Rough figures, taken from calculations and perturbed at random

monoclinic HfO2, N_O-V_O
functional: approximate HSE
transition level above valence band (+4/+3): 0.94 eV